Machine-learning estimates, not calculations

With ML-estimated r²SCAN+rVV10, we obtain for Im-3m W(111) on R-3m RbErO2(0001) (remark: this method failed a lab check: work of separation) a work of separation (WoS) of 0.43 J m⁻².